Estimates for ideal, clean interfaces

compound  functional  ideal work of separation [J/m²]
Pd3Sn(110) (Pm-3m) on ScGe2(010) (Cmcm)  surrogate r2SCAN+rVV10  3.7
TmIn3(100) (Pm-3m) on HfC(100) (Fm-3m)  surrogate r2SCAN+rVV10  2.3